Estimates for ideal, clean interfaces

P6_222 NbGe2 (10-11) on C2/c BiVO4 (010) was studied in surrogate r2SCAN+rVV10 (remark: this method failed a lab check: work of separation), where its work of separation equals 1.09 J/m².
Pm-3m Pd3Sn (100) on Fm-3m Co (100) was studied in surrogate r2SCAN+rVV10, where its work of separation equals 3.64 J/m².